According to ML-HSE, Sc2(WO4)3 [R-3c, No. 167] has a reflectivity below the band gap of 0.069.

According to ML-HSE, Ba2Gd(AlO3)2Br [P21/m, No. 11] has a reflectivity below the band gap of 0.080.

According to ML-HSE, Ba2Zn3F10 [P-1, No. 2] has a reflectivity below the band gap of 0.0437.

According to ML-r²SCAN, InAg2BSe2S2 [P-1, No. 2] has a reflectivity below the band gap of 0.204.

At the ML-r2SCAN+rVV10 and HSE06 level, ordered K0.5Rb1.5Mn3SeS3 [P21, No. 4] shows a reflectivity below the band gap of 0.124.

At the ML-HSE level, Ni3O(SeO4)2 [Cmcm] shows a reflectivity below the band gap of 0.094.

According to ML-r2SCAN and r2SCAN+rVV10, MgSn2Te4 [I-4] has a reflectivity below the band gap of 0.306.

According to ML-HSE, Ba2LaZn2TaO8 [P4/mmm] has a reflectivity below the band gap of 0.124.

At the ML-HSE level, ZnVO3 [P21/m] shows a reflectivity below the band gap of 0.122.

According to ML-HSE, Ba2TmNbO6 [Fm-3m] has a reflectivity below the band gap of 0.119.

At the ML-HSE level, Sr3AuCNCl2 [Pnma, No. 62] shows a reflectivity below the band gap of 0.123.

According to ML-HSE, Ba4Ga6WO16 [I-43m] has a reflectivity below the band gap of 0.072.

At the ML-r2SCAN and r2SCAN+rVV10 level, Tl2Ca4Te5 [Cmcm] shows a reflectivity below the band gap of 0.214.

According to ML-r2SCAN and r2SCAN+rVV10, Sr3Bi2 [P-3m1] has a reflectivity below the band gap of 0.251.

According to ML-HSE, Sr3(BO3)P [P63/mmc, No. 194] has a reflectivity below the band gap of 0.122.

At the ML-r²SCAN level, AgTi4(PO4)6 [P-1, No. 2] shows a reflectivity below the band gap of 0.136.

At the ML-r2SCAN+U+rVV10 and HSE06 level, Pd3In2F8 [C2/m, No. 12] shows a reflectivity below the band gap of 0.089.

According to ML-r²SCAN, LuAgSnTeSe3 [P21] has a reflectivity below the band gap of 0.243.

According to ML-r2SCAN+U and HSE06, Y2VFeSe6 [P21/c, No. 14] has a reflectivity below the band gap of 0.275.

At the ML-r2SCAN and r2SCAN+rVV10 level, Zn3SnTe4 [P4/mmm] shows a reflectivity below the band gap of 0.351.

At the ML-HSE level, CaRu(BO3)2 [R-3, No. 148] shows a reflectivity below the band gap of 0.105.

At the ML-r2SCAN+U and HSE06 level, Fr4Cs2Na3Mn3H18 [C2/m, No. 12] shows a reflectivity below the band gap of 0.081.

At the ML-r2SCAN and r2SCAN+rVV10 level, Ba2MgTe2F2 [P-4m2] shows a reflectivity below the band gap of 0.130.

According to ML-PBEsol+U, BaNi2V2O8 [R-3, No. 148] has a reflectivity below the band gap of 0.135.

At the ML-r2SCAN+U and HSE06 level, Sr2ZnMoO6 [P-1, No. 2] shows a reflectivity below the band gap of 0.128.

At the ML-r2SCAN+U and HSE06 level, K2NaY2Mn2F14 [P-1, No. 2] shows a reflectivity below the band gap of 0.0367.

According to ML-HSE, C8H10SnN12 [P-1] has a reflectivity below the band gap of 0.0653.

At the ML-HSE level, Mn3TaTe3S [P21] shows a reflectivity below the band gap of 0.255.

At the ML-PBEsol+U level, CuMnZnO4 [Imma, No. 74] shows a reflectivity below the band gap of 0.214.

According to ML-r2SCAN and r2SCAN+rVV10, Ba2Ca2Ag3AsS8 [C2, No. 5] has a reflectivity below the band gap of 0.184.

According to ML-HSE, LaAlSeO6 [P312, No. 149] has a reflectivity below the band gap of 0.091.

At the ML-HSE level, Ra21In7GaSe18F30 [P-1, No. 2] shows a reflectivity below the band gap of 0.107.